Compound, Space group, Theory, Formation energy from the elements [eV per atom]
KPb5ScO12, Pnma, ML-r2SCANh, -1.39